# ML estimates for materials that may not exist (not calculations)

amorphous Ca₂₅.₅Ti₁₆.₃O₅₈.₂ was studied in ML-r²SCAN (remark: a learned potential made the glass), where its static dielectric constant equals 16.2.
A neutral Pt vacancy defect (Vac_Pt) in Y₃SnPt₂ (C2/c, #15) (in the platinum-rich limit) was studied in ML-r²SCAN+rVV10, where its formation energy equals 2.80 eV.
Within ML-r²SCAN+rVV10, an Ir (001)/N-terminated MoN (11−20) (δ-MoN structure) stack (remark: this method failed a lab check) is found to have a work of separation of 3.11 J/m².
Ti₂₃Nb₄Ge₃C₁₀ (P3m1, #156) was studied in ML-r²SCAN, where its formation energy equals -0.68 eV/atom.
Within ML-HSE06, on the structure from r²SCAN+U, Hf₃V₂FeSb₂O₁₅ (P-1, #2) is found to have an electronic permittivity of 4.70.
Within ML-r²SCAN, the Ca₅Pd₆S₆(110) surface (Im-3m, #229) is found to have a work function of 3.52 eV.
Within ML-r²SCAN+rVV10 with HSE06 band edges, the orthorhombic Cr₃C₂ (001)/cubic La₂O₃ (110) contact (remark: this method failed a lab check) is found to have an electron barrier of 1.24 eV.
amorphous lanthanum-boron-carbon (7 at.% La, 8 at.% B and 85 at.% C, 2.995 g/cm3) was studied in ML-r²SCAN+rVV10 (remark: a learned potential made the glass), where its formation energy equals 0.48 eV/atom.
The (11-20) surface of Ba3LaRhO6 (R-3c) (from the bulk band edges) was studied in ML-r²SCAN, where its ionization potential equals 2.48 eV.
Lu2Ti3Po3Cl4O13 (P42/n) was studied in ML-r²SCAN, where its hole mass equals 2.70 m_e.
Within ML-r²SCAN and r²SCAN+rVV10, Rb₃NaAs₄C₄Se₄ (P-1, #2) is found to have a static dielectric constant of 6.48.
Ti₆MnFe₅ (Cmmm, #65) was studied in ML-r²SCAN, where its estimated band gap equals 0.00 eV.
Within ML-r²SCAN+rVV10, In2Ga3Cu2Se8 (Pbam) is found to have an electron effective mass of 0.219 m_e.
PrCoIn (P-62m) was studied in ML-r²SCAN (remark: 4f levels left out), where its estimated band gap equals 0.00 eV.
Within ML-DD-RSH-CAM, N vacancy in Ba2ThNbSnN5 (P21212) (remark: further charges may be stable) is found to have a transition level above valence band (0/-1) of 1.98 eV.
Within ML-r²SCAN, Mg/Y site exchange in Y₄MgRu₅ (P4/mmm, #123) (charge: 0) is found to have an energy to exchange two nearby atoms of 0.34 eV.
Within ML-r²SCAN+rVV10 with HSE06 band edges, the orthorhombic perovskite NaMgF₃ (001)/orthorhombic GdAlO₃ (100) interface, coincidence cell 4 (remark: 4f levels left out) is found to have a valence offset (film less substrate) of -2.91 eV.
amorphous La54Si22Al20Zr4 oxide was studied in ML-r²SCAN+rVV10 (remark: a learned potential made the glass), where its Young's modulus equals 85 GPa.
the MgZrSe₂(10-10) surface (P6₃/mmc, #194) was studied in ML-r²SCAN, where its surface energy equals 0.94 J/m2.
Within ML-r²SCAN, the (11-2) surface of La4CeTi2O12 (C2/m) is found to have an ionization potential of 5.97 eV.
crystalline Zr₃AlN₄ on a ZrO₂ substrate, with 4.5 interfacial O atoms per nm² was studied in ML-r²SCAN (remark: a learned potential made the glass; this method failed a lab check), where its effective work function equals 3.78 eV.
Ba₂RhO₃F (P4/nmm, #129) was studied in ML-r²SCAN (remark: without LO-TO splitting), where its highest zone-center phonon equals 578 cm-1.
Within ML-r²SCAN+rVV10, a tetragonal Mo₂B (211)/cubic SrMg (100) junction (remark: this method failed a lab check) is found to have a work of separation of 2.56 J/m².
Within ML-r²SCAN, a solid solution of oxygen in tantalum at a temperature of 650 K is found to have a free energy of segregation to grain boundaries of -1.37 eV.
leonardsenite (MgAlF₅·2H₂O) was studied in ML-r²SCAN, where its hole mass equals 7.9 m_e.
Within ML-HSE, CdPdSn₂O₇ (Cmcm, #63) is found to have an estimated band gap of 2.46 eV.
Within ML-r²SCAN+rVV10, K₂Na₂OBr₂ (P6₃/mmc, #194) is found to have an electron effective mass of 0.39 m_e.
Within ML-r²SCAN+rVV10, amorphous silicon-tellurium-selenium (5 at.% Si, 36 at.% Te and 59 at.% Se) (remark: a learned potential made the glass) is found to have a Young's modulus of 15.4 GPa.
Be vacancy in BeSnAs2 (I-42d) was studied in ML-HSE (remark: further charges may be stable), where its transition level above valence band (0/-1) equals 0.30 eV.
Within ML-r²SCAN+rVV10, Fe(110) on Ti-ended Ti2AlC(0001) (211 MAX structure) (remark: this method failed a lab check) is found to have a work of separation of 4.91 J/m².
Within ML-HSE06+SOC, Si0.8125Ge0.1875/Si0.3125Ge0.6875 on Si0.71875Ge0.28125(001) (remark: this method failed a lab check) is found to have an electron barrier from the first layer into the second of 0.27 eV.
Ge35PdO36 (Cm) was studied in ML-HSE, where its estimated band gap equals 1.92 eV.